Surrogate-model predictions

## o-HfO2 (Pca2_1), W–C defect pair (W_Hf–C_i)
ML-predicted HSE06 results
E_bind for Fermi level at the conduction band minimum (positive if bound): -0.11 eV